Learned estimates of DFT results for possibly hypothetical materials.

Calculations on CuAl3P2Se2 (P-4m2) with ML-r²SCAN yield an electronic permittivity by r2SCAN of 7.24.

Calculations on ZnSnNb2O8 (C2/c) with ML-r²SCAN yield an electronic permittivity of 4.91.

Calculations on ThPaO4 (Fd-3m) with ML-HSE06 yield an electronic permittivity of 5.83.

Calculations on Y2In5Ga6N13 (Pnma, No. 62) with ML-r²SCAN yield an electronic permittivity by r2SCAN of 6.94.

Calculations on BaSb2O4 (P4_2/mbc, No. 135) with ML-HSE06 yield an electronic permittivity of 3.77.

Calculations on Sr2ZrPtO6 (Fm-3m, No. 225) with ML-PBE0 yield an electronic permittivity of 4.66.

With ML-r²SCAN, we obtain for Ba3Ge4Se (Pmn2_1, No. 31) an electronic permittivity by r2SCAN of 8.9.

Calculations on Mg3Zn3CdHgTe8 (P-4m2, No. 115) with ML-r²SCAN yield an electronic permittivity by r2SCAN of 6.95.

Calculations on Li3InTe3 (Cmc2_1, No. 36) with ML-HSE06 yield an electronic permittivity of 5.41.

With ML-HSE06, we obtain for Bi25RuS20O20 (P2_1, No. 4) an electronic permittivity of 8.1.

Calculations on Tm2GeO5 (C2/m, No. 12) with ML-r²SCAN0 yield an electronic permittivity of 3.20.

With ML-HSE06, we obtain for FeAg5F8 (I-4m2, No. 119) an electronic permittivity of 3.08.

With ML-HSE06, on the structure from B3LYP, we obtain for Ba2ZnN2 (I4/mmm, No. 139) an electronic permittivity in HSE06 of 5.69.

With ML-r²SCAN, we obtain for SnN2S2 (C2/m) an electronic permittivity by r2SCAN of 4.58.

Calculations on Y2ZnNiAg2F12 (Pna2_1, No. 33) with ML-HSE06 yield an electronic permittivity of 2.37.

With ML-HSE06, we obtain for Tl4ZnCd2F10 (I4/mmm, No. 139) an electronic permittivity of 3.12.

Calculations on ZnF2 (Fm-3m, No. 225) with ML-r²SCAN yield an electronic permittivity of 2.51.

Calculations on Mn3Cr3O8 (C2/m) with ML-r²SCAN+U and HSE06 yield an electronic permittivity of 4.61.

Calculations on K3As4OBr2Cl4F7 (P1, No. 1) with ML-HSE06 yield an electronic permittivity of 2.53.

Calculations on BaPbPtTiO6 (Imm2, No. 44) with ML-r²SCAN yield an electronic permittivity by r2SCAN of 6.76.

With ML-HSE06, we obtain for Cs4Tm2Sb2IrO12 (P4/mmm, No. 123) an electronic permittivity of 4.10.

Calculations on KBiP2S6 (P-4b2, No. 117) with ML-r²SCAN and r²SCAN+rVV10 yield an electronic permittivity of 5.62.

Calculations on Cs2AgF6 (P21) with ML-HSE06 yield an electronic permittivity of 2.60.

With ML-r²SCAN, we obtain for BaAlSiN3 (P2_1, No. 4) an electronic permittivity by r2SCAN of 4.89.